{"compound": "SrCd2ZnTe4", "space_group": "Pmm2", "system": "Li on Cd's site", "method": "ML-r2SCAN+rVV10 with HSE06 band edges", "remark": "further charges may be stable", "charge-state transition level (0/1-) referenced to the VBM [eV]": 0.10}